Within ML-r²SCAN, Li<sub>3</sub>Pt<sub>2</sub>Mg<sub>4</sub> (P-3m1, trigonal) is found to have an intrinsic resistivity at 300 K of 9.3 micro-ohm cm. Within ML-r²SCAN, SiBH glass (atomic ratio Si:B:H = 31:58:11, mass density 1.640 g cm⁻³) (remark: a learned potential made the glass) is found to have a dielectric constant κ (static) of 11.7. the AuAl<sub>2</sub>(111)/Bi<sub>2</sub>Te<sub>3</sub> monolayer junction was studied in ML-r2SCAN+rVV10 with HSE06 band edges (remark: this method failed a lab check), where its Schottky barrier to the conduction band equals -0.87 eV. Within ML-r²SCAN, Ta<sub>2</sub>Nb<sub>3</sub>In<sub>3</sub>O<sub>14</sub> (Pbca, orthorhombic) is found to have an estimated bandgap energy of 1.19 eV. Within ML-r²SCAN, Au2Co3Zn2 (Cmmm) is found to have a bare plasma frequency ω<sub>pl</sub> of 5.48 eV. Within ML-r²SCAN, Sr<sub>2</sub>IrO<sub>4</sub> (distrontium iridium tetroxide) (I4<sub>1</sub>/acd, tetragonal) is found to have a rigidity modulus of 57 GPa. GaSb/AlAs0.1875Sb0.8125 on GaSb(001) was studied in ML-HSE06 + SOC (remark: this method failed a lab check), where its valence-band edge of the first layer above that of the second layer equals 0.54 eV. Within ML-r²SCAN, TlInCr<sub>2</sub>O<sub>8</sub> (I4mm, tetragonal) is found to have an average electron effective mass of 3.4 m0. Within ML-r²SCAN, a (110) slab of Bi<sub>2</sub>Si<sub>4</sub>O<sub>11</sub> (P4<sub>2</sub>/m, tetragonal) is found to have a VBM depth below vacuum of 6.32 eV. Within ML-r2SCAN+rVV10 with HSE06 band edges, Fd-3m ZnFe2O4(100) on Cmce Ba2PdF6(100) is found to have a valence-band edge of the film above that of the substrate of 0.89 eV. Se<sub>Ca</sub> in CaZn<sub>2</sub>Se<sub>3</sub> (Cc, monoclinic) was studied in ML-DD-RSH-CAM (remark: further charges may be stable), where its E(0/+) - E<sub>VBM</sub> equals 1.01 eV. Within ML-r²SCAN, Bi<sub>2</sub>MgIrO<sub>6</sub> (P2<sub>1</sub>/c, monoclinic) (remark: without LO-TO splitting) is found to have a highest phonon wavenumber at q = 0 (without LO–TO splitting) of 634 cm-1.